# ML estimates for possibly hypothetical materials

MgSbTaO6 (space group P-31c) by ML-DFT-r2SCAN => E_b (electron polaron) 191 meV
LaY₄Rh₅ (space group R3m, rhombohedral) by ML-DFT-r2SCAN => predicted E_g (with SOC) 0.00 eV